Crystal	Space group	Functional	Transverse speed of sound [km s⁻¹]
InPd5Nb4	Pmmm	ML-r2SCAN	2.65
ZnSr2GeS	P2_1/m	ML-r2SCAN+rVV10	2.46
AuAg2MgBa	P1	ML-r2SCAN	1.43
CHRaN4S	P21/c	ML-r2SCAN+rVV10	1.94
SnNiY2Si4	Amm2	ML-r2SCAN	3.15
Pb2CsF5	I4/mcm	ML-r2SCAN+rVV10	1.53
AuGaTi4N2	P-6m2	ML-r2SCAN	3.66
TaIrAu	Imm2	ML-r2SCAN	2.18